Approximate values from a learned model for known or invented materials (not simulated directly)

[an ML model of the study of a defect (r2SCAN, against HSE06's band edges)] cesium dysprosium magnesium selenide (CsDyMgSe3) in Cmcm, #63, As substituting for Se (remark: further charges may be stable): E_form (mid-gap Fermi level, growth conditions favoring the defect) = 0.77 eV
[an ML model of the study of a defect (r2SCAN, against HSE06's band edges)] barium oxide (BaO) in P6_3/mmc, #194, interstitial Al (remark: further charges may be stable): E_form (mid-gap Fermi level, growth conditions favoring the defect) = 0.95 eV